Estimates, from a fitted model

Table. ML-estimated band gap [eV].
SmScS₃ 2.0
La2.6Nd0.4LuSe6 1.4
Sr₂CaAlN₃ 2.5
Zr₄GaSe₈ 0.62
K₂Zn(GeSe₃)₂ [#130] 2.1
KCd₄In₄.₉₅Ga₀.₀₅Se₁₂ 1.7
Si₃As₂O₉ [#176] 5.6
Na₄Ca₂Ta₂CoO₁₀ 2.8
Na0.48Ag0.52In5S8 2.1
HgGa4Sb4S 0.59
CdO₀.₉F₀.₁ 2.7
Li2Al2SiS6 4.4
ZnFe₀.₉₈Ni₀.₀₂SeS 1.6
CsLaSiS₄ 4.0
Li₀.₂YCu₂.₈Te₃ 0.66
Sn₀.₈₄₇₅Ge₀.₁₄₉₅Se 0.9